Estimated by a model fitted to DFT

We ran estimated r2SCAN+rVV10 on CuAu3(111)/Ba3V2O8(0001) (remark: this method failed a lab check: work of separation) and found that its ideal work of separation is 0.54 J m-2.
When Pnma GeS(100) on R-3m RbNdSe2(10-14) is calculated with estimated r2SCAN+rVV10, the ideal work of separation is 0.43 J m-2.
When LaSF(001)/Li3TaO4(001) is calculated with estimated r2SCAN+rVV10, the ideal work of separation is 0.92 J m-2.
We ran estimated r2SCAN+rVV10 on LaSn3(100)/VB2(10-12) and found that its ideal work of separation is 2.61 J m-2.
When P63/mmc Ta3AlC2(0001) on P63/mmc BaAgSb(0001) is calculated with estimated r2SCAN+rVV10 (remark: this method failed a lab check: work of separation), the ideal work of separation is 0.78 J m-2.
When Mo2N(101)/c-BN(110) is calculated with estimated r2SCAN+rVV10 (remark: this method failed a lab check: work of separation), the ideal work of separation is 2.8 J m-2.
We ran estimated r2SCAN+rVV10 on Tl(0001) on LaAlO3(10−14) (rhombohedral perovskite structure) (remark: this method failed a lab check: a work of adhesion's change between two substrates) and found that its ideal work of separation is 0.53 J m-2.
We ran estimated r2SCAN+rVV10 on Pm-3m NbRh3(100) on P42/mnm V8N(100) and found that its ideal work of separation is 5.59 J m-2.
We ran estimated r2SCAN+rVV10 on Zn(10-10)/YIr2(110) and found that its ideal work of separation is 3.43 J m-2.
We ran estimated r2SCAN+rVV10 on MgTe2(100)/CdUO4(010) and found that its ideal work of separation is 0.52 J m-2.
We ran estimated r2SCAN+rVV10 on ZrB2(10-11)/Zr2InN(10-10) and found that its ideal work of separation is 1.82 J m-2.
When Cu(110)/NbAu2(10-11) is calculated with estimated r2SCAN+rVV10, the ideal work of separation is 3.13 J m-2.